Output of a DFT surrogate (not simulated directly):

With ML-r2SCAN+rVV10, we obtain for Fr<sub>3</sub>CsTi<sub>2</sub>Br<sub>12</sub> (P2<sub>1</sub>/c) a spin-orbit-corrected cohesive energy E<sub>coh</sub> of 3.30 eV atom⁻¹.
Calculations on ScPb<sub>8</sub>Pt<sub>6</sub> (R-3) with ML-r²SCAN yield a spin-orbit-corrected cohesive energy E<sub>coh</sub> of 3.71 eV atom⁻¹.
With ML-r²SCAN, we obtain for BaSiTeO6 (P312) a spin-orbit-corrected cohesive energy E<sub>coh</sub> of 5.16 eV atom⁻¹.
Calculations on LaY<sub>2</sub>Ca<sub>3</sub> (Immm) with ML-r2SCAN+rVV10 yield a spin-orbit-corrected cohesive energy E<sub>coh</sub> of 3.09 eV atom⁻¹.